Q: What does ML-r²SCAN+rVV10 give for the (0001) Rh<sub>2</sub>TaSe<sub>6</sub> surface (P-31m, No. 162)?
A: The γ<sub>surf</sub> is 0.20 J m-2.

Task: estimate the ML-HSE06 result for the (001) surface of Sr3Ca4Sc6Ga2O19 (P-1) (from the bulk band edges).
Answer: ionization energy 5.81 eV

Task: estimate the ML-r²SCAN+rVV10 result for the (100) surface of KGaTe2 (C2/c).
Answer: γ<sub>surf</sub> 0.23 J m-2

Q: What does ML-r2SCAN give for ZrTa<sub>2</sub>NbPd<sub>4</sub> (P4/mnc, No. 128)?
A: The plasma energy ħω_p is 5.58 eV.

Task: estimate the ML model of the study of adsorption in HSE06+D4 (starting from r²SCAN+rVV10's structures) result for the (0 0 1) CuMg<sub>14</sub>BS<sub>16</sub> surface (I-42m, No. 121).
Answer: ΔE_O* (HSE06+D4) 0.79 eV

Q: What does ML-r2SCAN give for Hg2SnO2(CO4) (P-1)?
A: The enthalpy of formation is -1.13 eV/atom.

Q: What does ML-HSE06 give for As<sub>39</sub>Se<sub>39</sub>Sb<sub>22</sub> glass (remark: a learned potential made the glass)?
A: The estimated electronic gap not counting tail states is 1.73 eV.

Task: estimate the ML-r²SCAN with HSE06 band edges result for Sc<sub>5</sub>Sn<sub>3</sub>/AlGaN<sub>2</sub>(10-10) (remark: this method failed a lab check).
Answer: Φ<sub>Bn</sub> 1.57 eV

Q: What does ML-r2SCAN give for La6TaCu2Rh2 (P4/mmm)?
A: The rigidity modulus is 18.6 GPa.

Q: What does ML-r2SCAN give for Lu<sub>0.61</sub>B<sub>0.39</sub>O<sub>0.46</sub>N<sub>0.69</sub> glass (remark: a learned potential made the glass)?
A: The ε<sub>s</sub> is 14.6.

Task: estimate the ML-r²SCAN with hybrid band edges result for Y<sub>0.7</sub>B<sub>0.3</sub>O<sub>0.91</sub>N<sub>0.39</sub>/Ge (remark: a learned potential made the glass; this method failed a lab check).
Answer: CBO (barrier for electrons) 2.34 eV

Task: estimate the ML-r2SCAN result for the (2 1 1) PtAl<sub>8</sub> surface (I4/mmm, No. 139).
Answer: γ<sub>surf</sub> 1.09 J m-2

Q: What does ML-r²SCAN+rVV10 give for the (3 1 -1) NbRuPd surface (C2/m, No. 12)?
A: The work function is 4.71 eV.

Q: What does ML-r2SCAN give for Lu<sub>3</sub>NbO<sub>7</sub> (C222<sub>1</sub>, No. 20)?
A: The enthalpy of formation is -3.61 eV/atom.

Q: What does ML-r²SCAN+rVV10 give for C<sub>7</sub>H<sub>5</sub>ClP<sub>2</sub>O<sub>2</sub> (P-1, No. 2)?
A: The enthalpy of formation is -0.32 eV/atom.

Task: estimate the ML-r²SCAN+rVV10 result for monolayer Bi2Te3 on Tl(10-10).
Answer: energy per unit area to separate the interface into unrelaxed slabs 0.45 J m-2

Q: What does ML-r²SCAN+rVV10 give for the (110) Cl5 Rb2 Rh1 surface (#107)?
A: The γ<sub>surf</sub> is 0.24 J m-2.

Q: What does ML-PBEsol give for Ni3Ge (Pm-3m)?
A: The electron-phonon resistivity at 300 K is 39.0 uOhm cm.

Task: estimate the ML-r²SCAN+D4 result for Y2Ni2Cd (P4/mbm).
Answer: estimated energy gap 0.00 eV

Q: What does ML-r²SCAN+rVV10 give for I4/mcm CsN3(112) on Pm-3m PbTiO3(100) (remark: this method failed a lab check)?
A: The ideal work of separation is 0.80 J m-2.

Q: What does ML-r2SCAN give for the (2 1 4) Zr<sub>4</sub>WZn<sub>3</sub> surface (P4/mmm, No. 123)?
A: The work function is 3.83 eV.

Q: What does ML-HSE06 give for the (0 0 1) TlSr<sub>2</sub>AlO<sub>4</sub> surface (I-42m, No. 121) (from the bulk band edges)?
A: The ionization energy is 4.60 eV.

Q: What does ML-r²SCAN+rVV10 give for VIn2AgTe3N6 (P-4m2)?
A: The rigidity modulus is 20.8 GPa.

Task: estimate the ML-r²SCAN+rVV10 result for the (10-11) lithium metavanadate surface (R-3, No. 148).
Answer: ionization energy 7.68 eV

Task: estimate the ML-r²SCAN+rVV10 result for the NiAl(110)–ML GeSe interface.
Answer: energy per unit area to separate the interface into unrelaxed slabs 1.50 J m-2

Q: What does ML-r2SCAN give for NpAs<sub>3</sub> (Cmmm, No. 65)?
A: The enthalpy of formation is -0.66 eV/atom.

Task: estimate the ML-r2SCAN result for PdBi2 on InAlP2(001).
Answer: interfacial energy 0.71 J m-2

Task: estimate the ML model of a dielectric-dependent hybrid + spin-orbit coupling result for the interface of SrHf<sub>0.25</sub>Ti<sub>0.75</sub>O<sub>3</sub> with SrGeO<sub>3</sub>, pseudomorphic on K<sub>0.5</sub>Ag<sub>0.5</sub>NbO<sub>3</sub>(001) (remark: this method failed a lab check).
Answer: valence band offset E<sub>v</sub>(SrHf<sub>0.25</sub>Ti<sub>0.75</sub>O<sub>3</sub>) − E<sub>v</sub>(SrGeO<sub>3</sub>) -0.15 eV

Task: estimate the ML-r2SCAN result for Cu<sub>2</sub>UAl (Fm-3m, No. 225).
Answer: electron-phonon resistivity at 300 K 41.4 uOhm cm

Q: What does ML-HSE06 + spin-orbit coupling give for the interface of GaAs with HgTe, pseudomorphic on GaAs(110) (remark: this method failed a lab check)?
A: The valence band offset E<sub>v</sub>(GaAs) − E<sub>v</sub>(HgTe) is -1.08 eV.

Q: What does ML-r2SCAN give for YZn<sub>2</sub>Ga<sub>2</sub> (I4/mmm, No. 139)?
A: The electron-phonon resistivity at 300 K is 13.4 uOhm cm.

Task: estimate the ML-r²SCAN+rVV10 result for Ge<sub>0.64</sub>Sc<sub>0.36</sub>O<sub>0.59</sub>N<sub>0.82</sub> glass (remark: a learned potential made the glass).
Answer: formation energy -1.49 eV/atom